These calculated values have been blurred a little, so none is exact.

Using approximate r²SCAN, we find that the energy of the highest saddle point for an impurity jump for vacancy-assisted diffusion of substitutional nickel on copper sites in Cu is 1.25 eV.
Based on approximate r²SCAN, the energy of the highest saddle point for an impurity jump for vacancy-assisted diffusion of substitutional selenium on sulfur sites in zinc-blende ZnS (net charge 0) (remark: The r2SCAN search in 64 sites also met a path whose top is at only about 2.9 eV; The lowest form's or the saddle's largest moves, in the smaller cell and then in HSE06, add up to over 0.8 Å, so HSE06's value is less sure) is estimated at about 2.54 eV.
This section concerns Cu migration by the vacancy mechanism in CaF2 (Fm-3m, fluorite-type, on Ca's site, paired with a vacancy of Ca, charge -2, unpaired electrons: 1), whose energy of the highest saddle point for an impurity jump in approximate r²SCAN is 1.23 eV.
The approximate r²SCAN data give the energy of the highest saddle point for an impurity jump for Ga migration by the vacancy mechanism in Rh (Fm-3m, fcc, on Rh's site, paired with a vacancy of Rh) as about 0.77 eV.
Going by approximate HSE06, the energy of the highest saddle point for an impurity jump for vacancy-assisted diffusion of substitutional strontium on zirconium sites in monoclinic ZrO2 (net charge -6) (remark: The guest and the vacancy have formal charges of one sign, so they may repel, and be kept together only by the definition) should be 2.29 eV.
With approximate HSE06, the energy of the highest saddle point for an impurity jump for vacancy-assisted diffusion of substitutional cadmium on zinc sites in ZnTe (doubly negative) is about 0.9 eV.
The approximate HSE06 number for the energy of the highest saddle point for an impurity jump of vacancy-assisted diffusion of substitutional silicon on germanium sites in Ge (doubly negative, unpaired electrons: 2) (remark: The lowest form has the vacancy as far from the guest as the definition allows, so they may repel, and be kept together only by the definition; At the lowest form or the saddle a carrier is only weakly bound, and spreads over much of the supercell; If the spin changes on the way, to 0 unpaired electrons, the barrier in r2SCAN could be as low as 0.39 eV; If the spin changes on the way, to 0 unpaired electrons, the barrier in HSE06 could be as low as 0.41 eV) is about 0.8 eV.
For vacancy-assisted diffusion of substitutional gallium on titanium sites in TiN (remark: The lowest form has the vacancy as far from the guest as the definition allows, so they may repel, and be kept together only by the definition), we find the approximate r²SCAN energy of the highest saddle point for an impurity jump to be 1.9 eV.
The approximate r²SCAN prediction for the energy of the highest saddle point for an impurity jump of vacancy-assisted diffusion of substitutional boron on carbon sites in diamond-cubic C (singly negative, unpaired electrons: 2) is 1.71 eV.
